Machine-learning estimates, not calculations

4H-SiC, Y on Si's site next to interstitial C by surrogate HSE06 (remark: shallow levels aren't counted) -> energy of the +1/0 transition above the valence band top 1.61 eV